ML-r2SCAN on a learned potential's paths predicts that Co migration by the interstitial mechanism in HfCo7 (space group Fm-3m) (path: the easiest) has a barrier height for migration of 0.35 eV.